Rough figures, taken from calculations and perturbed at random.

As for Cl_i diffusion in θ-alumina (singly positive), the migration energy (E_m) parallel to [0 1 0] with approximate HSE comes out at about 0.23 eV.
Modelling Br_i diffusion in orthorhombic yttrium fluoride (singly positive) with approximate HSE, one finds that the migration energy (E_m) parallel to [0 1 0] is 1.4 eV.
Approximate HSE puts the E_m (3D) for Fe_i diffusion in rhombohedral lanthanum aluminate (net charge 0) (remark: At the highest saddle the closed shell isn't the lowest electronic state; If the spin changes on the way, to 2 unpaired electrons, the barrier in r2SCAN could be as low as 1.96 eV; If the spin changes on the way, to 2 unpaired electrons, the barrier in HSE06 could be as low as 1.80 eV) at 1.63 eV.
The entry for Be migration by the interstitial mechanism in WS2 (P63/mmc, bulk 2H, charge +2) records the approximate HSE migration barrier within the (0 0 1) plane as 0.05 eV.
System: Ga_i diffusion in zinc-blende boron arsenide (singly positive) (remark: r2SCAN's barrier changed by -0.38 eV from the smaller supercell to the larger, so it may not be converged in the cell's size; In r2SCAN a form with the displaced host atom further from the guest, or the host further rearranged, lies up to 0.8 eV below the lowest compact form; The lowest form's or the saddle's largest moves, in the smaller cell and then in HSE06, add up to over 0.8 Å, so HSE06's value is less sure); functional: approximate HSE; E_m (3D): about 1.64 eV.
Evaluating the E_m (3D) for diffusion of the W_Ni-V_Ni complex in fcc nickel with approximate r²SCAN gives 1.61 eV.
The approximate r²SCAN result for the migration energy (E_m) parallel to [0 1 0] of C_i diffusion in β-gallium oxide (net charge +4) is about 1.55 eV.
